# A fitted model's guesses for known or invented materials

With ML-r2SCAN+rVV10 and r2SCAN, we obtain for CNBr (space group Pmmn, no. 59) a polaron binding energy E_pol (electron) of 78 meV.

With ML-r2SCAN with HSE06 band edges, we obtain for β-Ga2O3(010) contacted by V3Sb (remark: this method failed a lab check) a φ_Bp of 3.99 eV.

Calculations on Yb2PdPtRh2 (space group P-62m, no. 189) with ML-r2SCAN yield a Pugh's ratio B/G of 2.80.

Calculations on Rb2LiAlH6 (space group R-3m, no. 166) (temperature: 300 K) with ML-r2SCAN yield a ρc_v of 1.61 MJ/(m³ K).